# Surrogate-model predictions for possibly hypothetical materials

According to ML-r2SCAN meta-GGA, trigonal CaLaY9ZnCo4 (space group No. 149) has a bulk resistivity × electron mean free path of 40 ×10⁻¹⁶ Ω m².
At the ML-r2SCAN meta-GGA level, tetragonal Ca2LaY (space group No. 99) shows a mean ε2 over 800–2500 nm (interband only, no Drude term) of 41.